Values estimated by a neural network for possibly hypothetical materials (not calculations)

Crystal & Theory & Remark & Electron Schottky barrier [eV] \\
\hline
HoRh (110) contact to trigonal SnO$_{2}$ (01$\bar{1}$1) & ML-r²SCAN+rVV10 with HSE06 band edges & this method failed a lab check; 4f levels left out & -0.3 \\
FeCo (110) contact to Ag$_{2}$GeO$_{3}$ (010) & ML-r²SCAN+rVV10 with HSE06 band edges & this method failed a lab check & 0.0 \\
TiC (100) contact to Mg$_{3}$Sb$_{2}$ (10$\bar{1}$1), lattice match 2 & ML-r²SCAN+rVV10 with HSE06 band edges & this method failed a lab check & 0.6 \\
Fm-3m PrH2(111) on Pa-3 MgSe2(100) & ML-r²SCAN+rVV10 with HSE06 band edges & this method failed a lab check; 4f levels left out & 1.0 \\
P4/mmm TiAl(101) on Pnma Sb2S3(100) & ML-r²SCAN+rVV10 with HSE06 band edges & this method failed a lab check & 0.7 \\
Zr$_{3}$AlN (010) contact to AlP (110) & ML-r²SCAN+rVV10 with HSE06 band edges & this method failed a lab check & 0.7 \\
NbAs$_{2}$ (001) contact to RbNdO$_{2}$ (10$\bar{1}$4) & ML-r²SCAN+rVV10 with HSE06 band edges & this method failed a lab check; 4f levels left out & 1.0 \\
Nb$_{5}$Se$_{4}$ (100) contact to Ga$_{2}$AsP (100) [zincblende (110)] & ML-r²SCAN+rVV10 with HSE06 band edges & this method failed a lab check & 1.0 \\
Cr$_{2}$AlC (0001) contact to TiO$_{2}$ (112) (I4$_{1}$/amd) & ML-r²SCAN+rVV10 with HSE06 band edges & this method failed a lab check & 0.3 \\
Cmcm CaAg(010) on Ia-3 Lu2O3(110) & ML-r²SCAN+rVV10 with HSE06 band edges & this method failed a lab check & 1.0 \\
Fm-3m Cu(100) on P42/mnm TiO2(101) & ML-r²SCAN+rVV10 with HSE06 band edges & this method failed a lab check & 0.5 \\
Im-3m W(110) on R-3m Sr2NBr(10-14) & ML-r²SCAN+rVV10 with HSE06 band edges & this method failed a lab check & 1.0 \\
R-3m Sb(01-15) on I4/mcm CsN3(112) & ML-r²SCAN+rVV10 with HSE06 band edges & this method failed a lab check & 3.4 \\
YP (100) contact to TiCoSb (100) & ML-r²SCAN+rVV10 with HSE06 band edges & this method failed a lab check & 0.7 \\
MnIr (101) contact to RbHgF$_{3}$ (100) & ML-r²SCAN+rVV10 with HSE06 band edges & this method failed a lab check & 0.0 \\
Cu (111) contact to ZnAl$_{2}$O$_{4}$ (110) & ML-r²SCAN+rVV10 with HSE06 band edges & this method failed a lab check & 2.6 \\
P63/mcm Y5Si3(10-10) on I-42m Zr3GeO8(101) & ML-r²SCAN+rVV10 with HSE06 band edges & this method failed a lab check & 1.0 \\
NiMnSb (111) contact to Y$_{3}$Al$_{5}$O$_{12}$ (110) & ML-r²SCAN+rVV10 with HSE06 band edges & this method failed a lab check & 2.1 \\
Sc$_{3}$InN (100) contact to GaAs (111)B, lattice match 2 & ML-r²SCAN+rVV10 with HSE06 band edges & this method failed a lab check & 0.7 \\
NbRh$_{3}$ (100) contact to Bi$_{2}$SiO$_{5}$ (100) & ML-r²SCAN+rVV10 with HSE06 band edges & this method failed a lab check & 1.3 \\
V$_{3}$Sb (110) contact to rhombohedral Al$_{2}$O$_{3}$ (0001) & ML-r²SCAN+rVV10 with HSE06 band edges & this method failed a lab check & 3.5 \\
Co$_{2}$Si (101) contact to InF$_{3}$ (01$\bar{1}$2), lattice match 4 & ML-r²SCAN+rVV10 with HSE06 band edges & this method failed a lab check & 1.1 \\
Pm-3m LuMg(100) on R-3m Bi2Te2Se(0001) & ML-r²SCAN+rVV10 with HSE06 band edges & this method failed a lab check & -0.6 \\
NiGe (101) contact to Bi$_{2}$Te$_{2}$S (0001) & ML-r²SCAN+rVV10 with HSE06 band edges & this method failed a lab check & -0.7 \\